Properties predicted by machine learning for possibly hypothetical materials (not calculations):

compound & symmetry & system & theory & result \\
\hline
Tl2Cd3Te4 & Pnma & (100) surface & ML-RPBE & adsorption energy of H by RPBE 1.33 eV \\
Ir2LiSb (110) & Fm-3m, no. 225 & - & ML-r2SCAN meta-GGA & adsorption energy of C by r2SCAN 1.66 eV \\
FrLuTe2 & R-3m & (10-14) surface & an ML model of the study of adsorption in HSE06 (starting from r2SCAN+rVV10's structures) & adsorption energy of H by HSE06 1.42 eV \\
Mg32BC15 & Im-3m & (111) surface & an ML model of the study of adsorption in HSE06 (starting from r2SCAN's structures) & adsorption energy of CH3 by HSE06 -0.03 eV \\